Neural-network predictions:

When Cu(001) on top of fluorite-type ThO2(111) is calculated with ML-r2SCAN+rVV10 (remark: this method failed a lab check), the ideal work of separation (W_sep) is 1.02 J m-2.